ML-r2SCAN+rVV10 gives Zn2GaTe3AuS in P-1 a hole mass of 0.45 m_e.

ML-r2SCAN with HSE06 band edges gives a Bi-site vacancy in CdBiPO5 in P2_1/c (at the allowed chemical potentials that minimize its formation energy) (remark: further charges may be stable) a formation energy with Fermi level in mid gap of 2.31 eV.

an ML model of a dielectric-dependent hybrid with spin–orbit coupling predicts that SrTiO3/Ba0.5Ca0.5HfO3 on SrTiO3(001) (remark: this method failed a lab check) has a hole barrier from the first layer into the second of 0.68 eV.

ML-r2SCAN+rVV10 predicts that amorphous 85.7SiO2–11.4Al2O3–2.9B2O3 (mol%) (remark: a learned potential made the glass) has a Young's modulus of 70 GPa.

ML-r2SCAN+rVV10 with HSE06 band edges gives an interstitial H atom in GaPSeS3 in P-42c (at the allowed chemical potentials that minimize its formation energy) (remark: further charges may be stable) a formation energy with Fermi level in mid gap of 1.57 eV.

ML-rev-vdW-DF2 predicts that Ag2TlICl6 in P1 has an estimated band gap of 0.34 eV.

ML-r2SCAN predicts that the (10-18) surface plane of Ga5N3 in P6_3/mmc has a work function of 4.26 eV.

ML-r2SCAN gives Ba2Pt5Ti in P4/mmm a shear modulus of 34.6 GPa.